These calculated values have been blurred a little, so none is exact

{"compound": "alpha-quartz silicon dioxide", "system": "S–F complex (S(O)–F(i))", "method": "approximate DFT-HSE06", "remark": "F_i can rearrange into a lower defect", "Eb for Fermi energy at the conduction band edge (energy released on pairing) [eV]": 0.46}
{"compound": "ordered Hf0.5Zr0.5O2", "space_group": "Pc", "system": "Al–Ta complex (Al(Zr)–Ta(Hf)), ordered arrangement of the alloy atoms", "method": "approximate DFT-HSE06", "remark": "some electrons of Al_Zr–Ta_Hf(-4) may be the host's own; some electrons of Ta_Hf(-3) may be the host's own", "Eb for Al(Zr)[−] + Ta(Hf)[3−] ⇌ (Al(Zr)–Ta(Hf))[4−] (energy released on pairing) [eV]": -0.07}
{"compound": "BN", "space_group": "F-43m", "system": "C on B's site next to C on B's site", "method": "approximate DFT-HSE06", "Eb for C(B)[−] + C(B)[+] ⇌ (C(B)–C(B))[0] (energy released on pairing) [eV]": 1.41}
{"compound": "bixbyite indium sesquioxide", "space_group": "Ia-3", "system": "Si–F complex (Si(In)–F(i))", "method": "approximate DFT-HSE06", "remark": "the host may rearrange around Si_In–F_i(+1); Si_In–F_i(0) is lower with its parts further apart; Si_In–F_i can rearrange into a lower defect", "(+/0) thermodynamic transition level above the valence band edge [eV]": 1.73}
{"compound": "baddeleyite-type hafnium dioxide", "system": "Ba–Lu complex (Ba(Hf)–Lu(Hf))", "method": "approximate DFT-HSE06", "Eb for Ba(Hf)[2−] + Lu(Hf)[−] ⇌ (Ba(Hf)–Lu(Hf))[3−] (energy released on pairing) [eV]": -0.19}
{"compound": "cubic boron arsenide", "space_group": "F-43m", "system": "Si–vacancy complex (Si(As)–V(B))", "method": "approximate DFT-HSE06", "Eb for Si(As)[−] + V(B)[0] ⇌ (Si(As)–V(B))[−] (energy released on pairing) [eV]": 0.53}
{"compound": "rhombohedral perovskite lanthanum aluminum oxide", "system": "Sr–vacancy complex (Sr(La)–V(O))", "method": "approximate DFT-HSE06", "Eb for Sr(La)[−] + V(O)[0] ⇌ (Sr(La)–V(O))[−] (energy released on pairing) [eV]": 0.14}
{"compound": "monoclinic zirconium oxide", "system": "Ta–O complex (Ta(Zr)–O(i))", "method": "approximate DFT-HSE06", "remark": "Ta_Zr–O_i(+1) is lower with its parts further apart", "Eb for Ta(Zr)[+] + O(i)[0] ⇌ (Ta(Zr)–O(i))[+] (energy released on pairing) [eV]": -0.71}
{"compound": "hafnium orthosilicate", "space_group": "I41/amd", "system": "La–vacancy complex (La(Hf)–V(O))", "method": "approximate DFT-HSE06", "(+/−) thermodynamic transition level above the valence band edge [eV]": 3.81}
{"compound": "cadmium telluride", "system": "Sb(i) migration, q = +1", "method": "approximate DFT-r2SCAN", "remark": "The search reached its limit of time before it had tried every likely hop, so a lower path is likelier than usual", "migration energy (Em) for three-dimensional transport [eV]": 0.31}
{"compound": "bixbyite scandium(III) oxide", "system": "Al–Mg complex (Al(Sc)–Mg(Sc))", "method": "approximate DFT-HSE06", "acceptor ionization energy (0/−) [eV]": 1.24}
{"compound": "hcp titanium", "system": "diffusion of Ti-site Ru via Ti vacancies", "method": "approximate DFT-r2SCAN", "migration energy (Em) for three-dimensional transport [eV]": 0.57}
{"compound": "hexagonal lanthanum(III) oxide", "space_group": "P-3m1", "system": "Y–vacancy complex (Y(La)–V(O))", "method": "approximate DFT-HSE06", "donor ionization energy (+/0) [eV]": 1.57}
{"compound": "InGaZnO4", "space_group": "P2/m", "system": "N on O's site next to Sn on In's site, an ordered alloy", "method": "approximate DFT-HSE06", "Eb for neutral pair from neutral constituents (energy released on pairing) [eV]": 1.51}
{"compound": "sinoite (disilicon dinitride oxide)", "system": "B–vacancy complex (B(Si)–V(O))", "method": "approximate DFT-HSE06", "Eb for B(Si)[−] + V(O)[2+] ⇌ (B(Si)–V(O))[+] (energy released on pairing) [eV]": 4.41}
{"compound": "wurtzite GaN", "space_group": "P63mc", "system": "Cd on Ga's site next to interstitial Li", "method": "approximate DFT-HSE06", "(+/0) thermodynamic transition level above the valence band edge [eV]": -0.33}
{"compound": "alpha-beryllia", "system": "B–vacancy complex (B(Be)–V(Be))", "method": "approximate DFT-HSE06", "Eb for neutral pair from neutral constituents (energy released on pairing) [eV]": 7.55}
{"compound": "ZnTe", "space_group": "F-43m", "system": "vacancy of Zn next to a vacancy of Zn", "method": "approximate DFT-HSE06", "remark": "the host may rearrange around v_Zn–v_Zn(0); v_Zn–v_Zn can rearrange into a lower defect", "Eb for Fermi energy at the valence band edge (energy released on pairing) [eV]": 0.97}
{"compound": "rutile stannic oxide", "space_group": "P42/mnm", "system": "Zn–H complex (Zn(Sn)–H(i))", "method": "approximate DFT-HSE06", "acceptor ionization energy (0/−) [eV]": 0.74}
{"compound": "θ-Al2O3", "space_group": "C2/m", "system": "F on O's site next to a vacancy of O", "method": "approximate DFT-HSE06", "Eb for F(O)[+] + V(O)[2+] ⇌ (F(O)–V(O))[3+] (energy released on pairing) [eV]": -0.48}
{"compound": "ruthenium metal", "system": "N(i) migration", "method": "approximate DFT-r2SCAN", "migration energy along [0 0 1] [eV]": 0.81}
{"compound": "SiC", "space_group": "F-43m", "system": "N migration by the vacancy mechanism, 3C, on Si's site, paired with a vacancy of Si, charge -1, unpaired electrons: 2", "method": "approximate DFT-r2SCAN", "migration energy (Em) for three-dimensional transport [eV]": 6.26}
{"compound": "wurtzite AlN", "space_group": "P63mc", "system": "Ga on Al's site next to S on N's site", "method": "approximate DFT-HSE06", "Eb for neutral pair from neutral constituents (energy released on pairing) [eV]": 0.09}
{"compound": "zinc-blende GaAs", "space_group": "F-43m", "system": "Be on Ga's site next to Te on As's site", "method": "approximate DFT-HSE06", "Eb for Fermi energy at the conduction band edge (energy released on pairing) [eV]": 0.54}